Surrogate-model predictions

| crystal | theory | remark | work of separation [J m⁻²] |
|---|---|---|---|
| I4/mcm BaTe2(101) on Pnma MoO3(100) | surrogate r2SCAN+rVV10 | - | 0.62 |
| Ti3B4(001) (Immm) on vanadium phosphide (10-10) (P63/mmc) | surrogate r2SCAN+rVV10 | - | 3.05 |
| LiZn(100) (Fd-3m) on nickel antimonide (10-11) (P63/mmc) | surrogate r2SCAN+rVV10 | - | 2.3 |
| calcium(100) (Fm-3m) on Y2BiO2(103) (I4/mmm) | surrogate r2SCAN+rVV10 | - | 1.4 |
| nickel monoaluminide (110) (Pm-3m) on Zr5Al3C(0001) (P63/mcm) | surrogate r2SCAN+rVV10 | - | 3.22 |
| LiGa(111) (Fd-3m) on SrMg2Bi2(10-11) (P-3m1) | surrogate r2SCAN+rVV10 | this method failed a lab check: work of separation | 0.66 |
| Im-3m Nb(100) on P42/mnm Bi2MgO6(110) | surrogate r2SCAN+rVV10 | this method failed a lab check: work of separation | 8.16 |
| HfW2(111) (Fd-3m) on lanthanum chromite (110) (Pnma) | surrogate r2SCAN+rVV10 | this method failed a lab check: work of separation | 3.29 |